Read every value below as a machine-learned estimate of what the stated method would give, not as a calculation or measurement. Some random noise has been added.

Using surrogate HSE06 hybrid DFT, we find that the pairing energy (isolated neutral defects minus neutral pair, positive if bound) for the Ta_Mo substitutional defect immediately neighbouring C substituting for Se in single-layer MoSe$_{2}$ is 0.43 eV.
Question: For the (S_O–Feᵢ) defect complex in α-stannous oxide (P4/nmm, No. 129), what is the binding energy (neutral defects, positive if bound) in surrogate HSE06 hybrid DFT? Answer: 0.4 eV.
For reference, the surrogate HSE06 hybrid DFT binding energy (positive if they attract) (between neutral defects) for Br on Sb's site next to Si on Sb's site in zinc-blende GaSb (F-43m) is about 0.8 eV.
This section concerns Zn in an interstitial position neighboring a N vacancy defect in Si2N2O (Cmc2_1, no. 36), whose binding energy of the complex for neutral pair from neutral constituents (> 0 is attractive) in surrogate HSE06 hybrid DFT is 3.4 eV.
Result for the complex formed by a C atom occupying a Ge lattice site and a S atom occupying a Si lattice site (CGe–SSi) in zinc-blende Si0.5Ge0.5 (F-43m, ordered alloy), surrogate HSE06 hybrid DFT level, binding energy of the complex for neutral defects (isolated defects minus complex): 1.2 eV.
Checked the surrogate r2SCAN meta-GGA impurity-modified work of separation for Hf-terminated orthorhombic perovskite-structured SrHfO$_{3}$(101) coated with RuAl(110), with O at 5.3 atoms per nm² at the boundary (remark: not checked against measurements) and got 0.9 J m-2.
When the dopant-decorated vacancy AlIn3V in diamond-cubic Ge (Fd-3m) is treated with surrogate HSE06 hybrid DFT, the vacancy-dopant cluster binding energy (amount by which the neutral cluster lies below all its isolated neutral parts) is 3.80 eV.
Surrogate HSE06 hybrid DFT binding energy (positive if they attract) (between neutral defects) for a vacancy of Ge next to interstitial W in diamond-cubic Ge (Fd-3m): 2.8 eV.
For an interface between ScIn$_{3}$ and Si(001) containing the N_i defect (remark: an idealized interface), we find the surrogate r2SCAN meta-GGA segregation energy (final minus initial energy as the dopant leaves the semiconductor interior for the best interface site) to be -3.5 eV.
The surrogate HSE06 hybrid DFT functional places the pair binding energy (positive means attraction) for neutral defects for Co on Ge's site next to F on Ge's site in zinc-blende SiGe (F-43m, an ordered alloy) at 1.08 eV.
